Estimated by a model fitted to DFT

compound	method	work of separation [J m-2]
Zr₃AlN(001) (Cmcm) with an Er(101̄0) (P6₃/mmc) overlayer	ML-predicted r2SCAN+rVV10	2.71
Fm-3m Cu(111) on C2/c Pd5B2(100)	ML-predicted r2SCAN+rVV10	3.09